Properties predicted by machine learning (not calculations)

Co(10-10)/WSSe monolayer (Se side down) junction; ML-r2SCAN+rVV10 with HSE06 band edges (remark: this method failed a lab check); n-type SBH: 0.9 eV
Ca0.5Pb0.5Zr0.75Ti0.25O3–Ba0.5Pb0.5SnO3 heterointerface on a (001) Ca0.5Pb0.5Zr0.5Ge0.5O3 substrate; an ML model of a dielectric-dependent hybrid+SOC (remark: this method failed a lab check); valence-band offset (Ca0.5Pb0.5Zr0.75Ti0.25O3 minus Ba0.5Pb0.5SnO3): 1.2 eV
Zr5Mn4Ga (space group Pmmm), (001) face; ML-r²SCAN; vacuum work function: 3.9 eV
C5H4MnN2O5 (space group P2); ML-r2SCAN+rVV10; average electron effective mass: 8 m_e
MgHfN2 (space group I41/amd), Pd on Mg's site; ML-DD-RSH-CAM (remark: further charges may be stable); charge-state transition level (0/1-) referenced to the VBM: 1.9 eV
FeAlO3 (space group C2/m), (100) surface; ML-r2SCAN+U+rVV10; surface formation energy: 0.8 J/m2
crystalline MoTaN2 gate on Al2O3; ML-r²SCAN (remark: a learned potential made the glass); unrelaxed W_sep: 1.2 J/m2
Ca7Mn2NbMoO14 (space group Pnma), absolute temperature 300 K; ML-r2SCAN+U; lattice contribution to thermal conductivity in the isotopically pure limit: 3.0 W/(m·K)
Ni2Si(101) (Pnma) on a Zn2SnO4(010) (Imma) [spinel (110)] substrate; ML-r2SCAN+rVV10 with HSE06 band edges (remark: this method failed a lab check); n-type SBH: 0.3 eV
La2B3As2P3 (space group P6_122), As-on-La antisite (As_La); ML-r2SCAN+rVV10 with HSE06 band edges (remark: further charges may be stable); charge-state transition level (1+/0) referenced to the VBM: 0.1 eV
Mg3ZnGe4Sb6As2 (space group P21/c); ML-r2SCAN+rVV10; ΔEf: -0.1 eV/atom
Ba3SnS5 (space group I4/mcm); ML-r2SCAN+rVV10; mh: 1.0 m_e
melt-quenched amorphous Zn–Te–Se (19 at.% Zn, 24 at.% Te and 57 at.% Se); ML-r2SCAN with HSE06's shift (remark: a learned potential made the glass; this method failed a lab check); estimated Eg (Tauc): 1.1 eV
melt-quenched amorphous titanium zirconium tantalum germanium oxide (Zr/(Ti+Zr+Ta+Ge) = 0.32, Ta/(Ti+Zr+Ta+Ge) = 0.27, Ge/(Ti+Zr+Ta+Ge) = 0.05); ML-r2SCAN+rVV10 (remark: a learned potential made the glass); density ρ: 5.7 g/cm^3
GdYMoO6 (space group C2/c); ML-r²SCAN; ΔEf: -3.1 eV/atom
Nb3AsS2 (space group Immm), (103) face; ML-r²SCAN; vacuum work function: 4.0 eV
Mn (space group I-43m), dilute Cr solute; ML-r²SCAN; ΔH_sol (elemental solute reference): -0.2 eV
ZrSiS/MoTe2 monolayer junction; ML-r2SCAN+rVV10; unrelaxed work of adhesion: 0.3 J/m2
Fe5PdC2 (space group I4/mcm); ML-r²SCAN; average linear thermal expansivity at T = 300 K: 11 ppm/K
melt-quenched amorphous Ge–Sb–Te–Se (11 at.% Ge, 26 at.% Sb, 27 at.% Te and 36 at.% Se); ML-r2SCAN+rVV10 (remark: a learned potential made the glass); energy of formation: -0.1 eV/atom
LaZn on AlGaAs2(110); ML-r2SCAN with HSE06 band edges (remark: this method failed a lab check); n-type SBH: 0.7 eV
ZrRhGe (space group Pnma), (011) face; ML-r2SCAN+rVV10; surface formation energy: 2.3 J/m2
TiTa2C3 (space group P6_3/mmc), (10-10) face; ML-r²SCAN; vacuum work function: 3.9 eV
amorphous Al79La21 oxide; ML-HSE (remark: a learned potential made the glass); estimated band gap including tail states: 5.3 eV
Rb2KScF6 (space group Fm-3m), (210) face; ML-r²SCAN; ionization potential (IP): 7.0 eV
Zr2GaAg2BS8 (space group P213); ML-r²SCAN; mh: 4 m_e
TiSi(210) (Pnma) grown on BN(0001) (P6_3/mmc); ML-r2SCAN+rVV10 (remark: this method failed a lab check); separation work: 0.4 J/m2
Cu2MnFeS4 (space group P-1); ML-r2SCAN+U; bulk modulus B: 64 GPa
Cu2Hg4C6S9I12 (space group Cmcm), (001) face; ML-r²SCAN; ionization potential (IP): 5.9 eV
BaIn2Se2S2 (space group Cccm); ML-HSE; high-frequency dielectric constant: 5.1
melt-quenched amorphous Ti–As–Sb–Se (43 at.% Ti, 15 at.% As, 11 at.% Sb and 31 at.% Se); ML-r2SCAN+rVV10 (remark: a learned potential made the glass); density ρ: 5.0 g/cm^3
Sc3In/Ge(001) Schottky junction; ML-r²SCAN; γ_int: -1.5 J/m2